Estimates, from a fitted model

For each compound: ML-estimated thermal conductivity [W m⁻¹ K⁻¹]; ML-estimated hardness H [HV]; ML-estimated Debye temperature [kelvin]
LiBeBi = 8.4 360 295
Ca4GdGa3Se10 = 0.80 280 229
CdSi2O5 = 4.04 1000 563
Be0.09Cd0.91Te = 2.02 90 165
CoSb4 = 7.2 460 271
Cu3GeP7 [P21/m, No. 11] = 3.96 770 415
Sr4DyB3O10 = 1.50 589 408
GeP2Se6 = 1.60 130 158
La3Fe5O12 = 4.32 900 460
SbLuS2O [P4/nmm] = 2.07 280 236
Ca3GdCrO6 [R-3c, No. 167] = 2.28 800 513
BeSiP2 = 65 1300 657
Ce0.7Tb0.3Fe4P12 = 11.5 1200 663
HPtO2 = 9.7 671 307
TlGa2KSe4 = 0.74 150 169
Ba3CuSi3PtO11 = 3.05 784 362
Co(ClO3)2 = 2.28 210 274
TaSe1.3Te0.7 = 5.0 240 167
Mg0.9Cd0.1SiP2 = 11.4 800 430
ordered Cs0.5Li0.5Se2 = 0.56 120 153
K3Y(PO4)2 = 1.81 350 420
Na2YRhCl8 = 0.94 120 195
Li2TeRuO6 = 4.24 776 502
Se3Sr = 1.16 190 215
Cs3Pt2Pb4Br3O17 = 0.86 230 180
Ca1.004Mg0.982Fe0.008Al0.003Mn0.003C2O6 = 5.7 390 581
cadmium nitride = 6.5 380 279
LiBiTe2 = 0.70 80 175
Zr0.43Ti0.57CoSb = 12.6 764 399
Ba3Ge(SbSe4)2 = 0.477 160 183
Mg0.12Be0.04Zn0.84Te0.2Se0.8 = 2.69 200 259
K0.4Rb0.6Bi2 = 15.3 90 120